Values estimated by a neural network for possibly hypothetical materials (not calculations).

compound, space group, functional, remark, result
P42/mnm MoO2(100) on P-3m1 ZrSe2(0001), -, ML-r²SCAN+rVV10, this method failed a lab check, work of interfacial separation 0.19 J/m2
Nb solute in Au at 500 K, -, ML-r2SCAN, -, free energy of grain boundary segregation -0.21 eV
Sr in Cu at 400 K, -, ML-r2SCAN, -, free energy of grain boundary segregation -2.00 eV
rhombohedral RaSrSb2O6, "R3, no. 146", ML-G0W0 with spin-orbit coupling, -, estimated bandgap 2.32 eV